ML-r²SCAN and HSE06 gives Mg2UP2Pb2O14 [C2/m] an electronic dielectric constant of 3.6.

ML-HSE06, on the structure from r²SCAN+rVV10 gives Ag2HgGe2PdS5 [P-1] a HSE06 electronic dielectric constant of 7.5.

ML-r2SCAN predicts that Na2BTeO4F3 [P-1] has an electronic dielectric constant of 2.4.

ML-r2SCAN predicts that SrRaO2 [R-3m] has an electronic dielectric permittivity εel (r2SCAN meta-GGA) of 3.8.

ML-r²SCAN and r²SCAN+rVV10 predicts that yellow-phase RbPbI3 has an electronic dielectric constant of 4.6.

ML-r2SCAN predicts that TiNbO3N [Imm2] has an electronic dielectric permittivity εel (r2SCAN meta-GGA) of 7.6.

ML-HSE06 predicts that Bi2Ga4O9 [Pbam] has an electronic dielectric constant of 4.0.

ML-HSE06 gives ScSiS3 [R-3] an electronic dielectric constant of 5.9.